Estimates for ideal, clean interfaces

With ML-estimated r2SCAN+rVV10, we obtain for a HoHg (111) [Pm-3m]/ZnTiO3 (0001) [R-3] stack (remark: this method failed a lab check: work of separation) an interfacial work of separation of 2.88 J/m^2.